Machine-learning estimates for materials that may not exist (not first-principles results)

At the ML-hybrid DFT (HSE06) level, LaMn3Rh4O12 (Im-3) shows an estimated band gap of 2.26 eV.
According to ML-DFT (r2SCAN), a C12 Sb4 Sn5 Ta6 Ti12(0001) slab (P-62m, no. 189) has a work function of 4.89 eV.
At the ML-r²SCAN+rVV10 level, amorphous GeSiPbO<sub>x</sub> (Ge:Si:Pb = 52:28:20) (remark: a learned potential made the glass) shows a Young's modulus of 46.1 GPa.
According to ML-DFT (r2SCAN), the Mg-Zr-Rh compound MgZr<sub>2</sub>Rh<sub>2</sub> (Immm, no. 71) has an energy of formation of -0.64 eV per atom.
At the ML-DFT (r2SCAN) level, a neutral antimony vacancy defect in Ba2 O9 P3 Ra4 Sb3 (P2<sub>1</sub>, no. 4) (antimony-rich environment) shows a defect formation energy of 1.76 eV.
At the ML-DFT (r2SCAN) level, amorphous Ga-Al-O-N (cation ratio Ga:Al = 70:30, N/(N+O) = 0.11) (remark: a learned potential made the glass) shows a static dielectric constant of 10.7.
According to ML-DFT (r2SCAN), the vanadium manganese beryllium silicide V<sub>5</sub>MnBeSi (Pmm2, no. 25) has a mean linear thermal expansion at 300 K of 8.1 ppm/K.
According to an ML model of a dielectric-dependent hybrid with spin–orbit coupling, Ca0.5Pb0.5Zr0.5Sn0.5O3/BaSn0.5Ge0.5O3 on LaScO3(001) (remark: this method failed a lab check) has an electron barrier from the first layer into the second of -3.37 eV.